{"compound": "orthorhombic BaP10", "space_group": "Cmc21", "system": "O substitutional on P", "method": "ML-r2SCAN with HSE06 band edges", "remark": "further charges may be stable", "(0/-1) CTL above the VBM [eV]": 1.14}
{"compound": "monoclinic SrSnSiS4", "space_group": "P21/m", "method": "ML-DFT (r2SCAN)", "heat of formation [eV/atom]": -1.19}